ML-HSE06 hybrid DFT gives vanadium replacing Sc in scandium tantalate in #30 (remark: further charges may be stable) a donor level (+/0) below E<sub>c</sub> of 2.66 eV.
ML-r2SCAN with HSE06 band edges gives the point defect Cd<sub>Cu</sub> in copper aluminum disulfide in #115 (remark: further charges may be stable) a donor level (+/0) below E<sub>c</sub> of 0.20 eV.
ML-r2SCAN with HSE06 band edges predicts that Al on Mg's site in MgHgZn2S4 in I-42m (remark: further charges may be stable) has a donor level (+/0) below E<sub>c</sub> of 0.02 eV.
ML-r2SCAN with HSE06 band edges predicts that the point defect Cu<sub>Ga</sub> in strontium gallium phosphide Sr<sub>3</sub>Ga<sub>2</sub>P<sub>4</sub> in #15 (remark: further charges may be stable) has a donor level (+/0) below E<sub>c</sub> of 1.64 eV.
ML-HSE06 hybrid DFT predicts that the point defect Fe<sub>Cd</sub> in Cd<sub>5</sub>SeS<sub>4</sub> in #160 (remark: further charges may be stable) has a donor level (+/0) below E<sub>c</sub> of 1.11 eV.
ML-r2SCAN+rVV10 with HSE06 band edges predicts that antisite rubidium on the silver sublattice (Rb$_\text{Ag}$) in NbAgRb$_{2}$Se$_{4}$ in Fddd (remark: further charges may be stable) has a donor level (+/0) below E<sub>c</sub> of 2.28 eV.
ML-HSE06 hybrid DFT predicts that a vanadium-on-Lu antisite defect in lutetium orthovanadate in #63 (remark: further charges may be stable) has a donor level (+/0) below E<sub>c</sub> of 2.51 eV.
ML-HSE06 hybrid DFT gives the point defect Gd<sub>Ta</sub> in K<sub>21</sub>LaTa<sub>7</sub>Al<sub>3</sub>Te<sub>27</sub>S<sub>7</sub> in #8 (remark: further charges may be stable; 4f levels left out) a donor level (+/0) below E<sub>c</sub> of 1.98 eV.
ML-HSE06 hybrid DFT predicts that the point defect Ca<sub>Ag</sub> in calcium lanthanum silver telluride CaLaAgTe<sub>3</sub> in #11 (remark: further charges may be stable) has a donor level (+/0) below E<sub>c</sub> of 0.04 eV.
ML-r2SCAN with HSE06 band edges predicts that Sc on Ca's site in CaSc2Te4 in Pnma (remark: further charges may be stable) has a donor level (+/0) below E<sub>c</sub> of 0.09 eV.
ML-r2SCAN with HSE06 band edges gives the point defect F<sub>Se</sub> in Sr<sub>5</sub>Se<sub>4</sub>S in #71 (remark: further charges may be stable) a donor level (+/0) below E<sub>c</sub> of 0.06 eV.
ML-HSE06 hybrid DFT predicts that Bi on Pb's site in Ca2Pb in Pnma (remark: further charges may be stable) has a donor level (+/0) below E<sub>c</sub> of 0.02 eV.